Estimates for ideal, clean interfaces

* P21/c MoO2(100) on P3221 SiO2(10-10): ML-estimated r2SCAN+rVV10 (remark: this method failed a lab check: work of separation) separation work 4 J/m^2
* ScAl3 (100)/KCl (100): ML-estimated r2SCAN+rVV10 (remark: this method failed a lab check: work of separation) separation work 0.2 J/m^2
* Ru2Si (001)/Nd2O2Se (01-11): ML-estimated r2SCAN+rVV10 (remark: this method failed a lab check: work of separation) separation work 1.5 J/m^2
* P63/mmc Ta3AlC2(0001) on 6H SiC(0001)A: ML-estimated r2SCAN+rVV10 (remark: this method failed a lab check: work of separation) separation work 5.2 J/m^2
* I4/mmm WSi2(110) on P63/mmc Ru(0001): ML-estimated r2SCAN+rVV10 separation work 5.5 J/m^2
* Fm-3m Ir(110) on Pm-3m CoGa(110): ML-estimated r2SCAN+rVV10 separation work 4.9 J/m^2
* rhombohedral GeTe (11-20)/K3Sb (10-10): ML-estimated r2SCAN+rVV10 separation work 0.6 J/m^2
* LiCl (100)/InSb (110): ML-estimated r2SCAN+rVV10 separation work 0.2 J/m^2